Values estimated by a neural network for possibly hypothetical materials (not calculations):

With ML-DD-RSH-CAM, we obtain for a Mg interstitial (Mg(i)) in orthorhombic MgHgS2 (No. 26) (remark: further charges may be stable) a donor level (+1/0) above Ev of 2.58 eV.